Surrogate-model predictions

Cmcm BaPd(010) on Fd-3m YRh2(110); surrogate r2SCAN+rVV10; work of separation W_sep: 1.92 J m⁻²
tetragonal Pt2Si(100)/orthorhombic RbO(011) interface; surrogate r2SCAN+rVV10 (remark: this method failed a lab check: work of separation); work of separation W_sep: 0.6 J m⁻²